Estimates for ideal, clean interfaces

compound; theory; remark; work of separation [J/m²]
R-3m HgIn(01-12) on Immm K2PtS2(001); estimated r2SCAN+rVV10; this method failed a lab check: work of separation; 0.42